La5Ni4 [C2/m]
functional: ML-r²SCAN
E_form: -0.21 eV atom⁻¹

cubic SrF2 (110) on an ilmenite-type CaSnO3 (01-12) substrate
functional: ML-r²SCAN+rVV10 with HSE06 band edges
Ev(SrF2) - Ev(CaSnO3): -2.56 eV

CaPtSb [I41md], neutral Pt vacancy defect, Pt-rich conditions
functional: ML-r²SCAN
defect formation enthalpy ΔHf: 1.26 eV

a-Si0.5Y0.5O0.88N0.58
functional: ML-HSE06
remark: a learned potential made the glass
estimated bandgap with tail states: 4.20 eV

BiGa3O6 [C2/m]
functional: ML-HSE06
static dielectric constant κ: 23.6

interface between Hf2Au and 4H-SiC (0001)
functional: ML-r²SCAN with HSE06 band edges
remark: this method failed a lab check
n-type SBH: 1.21 eV

amorphous WO3/In2O3-doped SnO2 (10.8 mol% WO3 and 7.5 mol% In2O3)
functional: ML-r²SCAN+rVV10
remark: a learned potential made the glass
energy of formation from the elements: -1.80 eV atom⁻¹

FeIr3 [Pmmn]
functional: ML-r²SCAN
remark: without LO-TO splitting
ω_max(Γ): 218 cm^-1

LiHg2AlSe4 [I-4], Al on Li's site
functional: ML-r²SCAN+rVV10 with HSE06 band edges
remark: further charges may be stable
(0/+) donor level above the valence band: 1.65 eV

Sc2Hf3As3Pd2Sn2Pb3 [P3m1], (01-12) facet
functional: ML-r²SCAN
γ_surf: 1.02 J m⁻²

ScSbTe3 [Pnma], Ce substitutional on Sc, at the defect's most favorable μ limit
functional: ML-r²SCAN+rVV10 with HSE06 band edges
remark: further charges may be stable
formation energy (EF = Eg/2): 0.80 eV

LiNbAsP [P63mc]
functional: ML-r²SCAN
shear modulus G: 51 GPa

Al2Se3 [Cc], (110) facet, from the bulk band edges
functional: ML-HSE06
ionization energy: 6.40 eV

Hf3ZrO8 [P-1], Cr substitutional on Zr, at the defect's most favorable μ limit
functional: ML-r²SCAN with HSE06 band edges
remark: further charges may be stable
formation energy (EF = Eg/2): 0.91 eV

CsZnPO4 [Pnma], for T = 300 K
functional: ML-r²SCAN
isotope-pure lattice thermal conductivity (LTC): 0.86 W/m-K

tetragonal Ta2B (001)/cubic CdF2 (111), coincidence cell 2
functional: ML-r²SCAN+rVV10 with HSE06 band edges
remark: this method failed a lab check
n-type SBH: 0.16 eV

a-C42Al30N15H13 (ρ = 2.807 g/cm³)
functional: ML-r²SCAN+rVV10
remark: a learned potential made the glass
energy of formation from the elements: -0.16 eV atom⁻¹

Y2Zn3Fe3O11 [P31m]
functional: ML-r²SCAN+U
remark: without LO-TO splitting
ω_max(Γ): 674 cm^-1

Mg2Mn3O8 [P63mc]
functional: ML-r²SCAN+U, with HSE06's ε∞
static dielectric constant κ: 11.9

R-3m Bi2Se3(0001) on I41/amd TaBO4(100)
functional: ML-r²SCAN+rVV10
remark: this method failed a lab check
ideal work of separation (W_sep): 0.29 J m⁻²

Al (111) deposited on KMgF3 (110)
functional: ML-r²SCAN+rVV10 with HSE06 band edges
n-type SBH: 2.50 eV

monolayer PbI2 on NbN(100)
functional: ML-r²SCAN+rVV10 with HSE06 band edges
remark: this method failed a lab check
n-type SBH: 0.09 eV

GeAl2Te4 [I4/m], temperature: 300
functional: ML-r²SCAN+rVV10
direction-averaged phonon thermal conductivity of the isotopically pure crystal at room temperature from the Boltzmann transport equation with r2SCAN: 1.79 W/m-K

MgAgIn14 [P4/mmm]
functional: ML-r²SCAN
shear modulus G: 5.7 GPa